Estimates, from a fitted model

compound | ML-estimated volume per atom [Å³ per atom]
F6C6TeINO3 (Pna21): 16.24
Mg0.05Zn0.95Cd3Se4O12: 14.50
AsRhC8O8F12: 13.96
PbMo0.67Se0.33S4: 23.9
CsKO2: 22.0
RbCrOF3: 15.94
Br0.75I0.25: 35.4
Ba2NdNbS6: 25.1
Sr3Ta2FeO9: 12.86
C2SO: 18.73
AgCTeO6: 12.94
Ni1.92Zn0.08Mo3O8: 10.66
Cd2As3Pb3BrO12: 15.66
Sr2FeAs2O8: 14.60
CaSc2Se4: 23.8
Ti2AlBiCl4O5: 18.62
Zn4P2Br3: 23.0
CsSc3H2O5F2: 13.41
YSnPt: 21.3
Sr2CdSbO4F: 16.16
CuEr2O4: 12.11
La19Cr9Br13: 28.9
Ca(BeGa)2: 16.50
Cr0.8Fe0.2VO4: 12.17